ML-r2SCAN+rVV10 predicts that the Rh(110)/ML PdSe2 junction has a work per unit area to rigidly separate the interface of 3.0 J/m^2.

ML-r2SCAN+D3 predicts that amorphous Sb17Ge22Si18Se43 (remark: a learned potential made the glass) has a predicted Eg excluding tail states of 1.4 eV.

ML-r²SCAN predicts that InRhDy in #189 has a shear elastic modulus of 31 GPa.

ML-r2SCAN+rVV10 predicts that ZnBPS in #160 has a static dielectric constant κ of 9.